Values estimated by a neural network for known or invented materials (not calculations)

[ML-r2SCAN and r2SCAN+rVV10] RbHg2AlTe4 in P3121: static dielectric constant = 14.4
[ML-r2SCAN meta-GGA] cubic PdCeRa2O6 in Fm-3m, #225: static dielectric constant = 25.3